Calculated results with some random noise added

approximate DFT-HSE06 gives the Ti_Hf–Nᵢ complex in monoclinic HfO₂ (#14) (remark: Ti_Hf–N_i can rearrange into a lower defect) an ε(3+/2+) − Ev of 1.27 eV.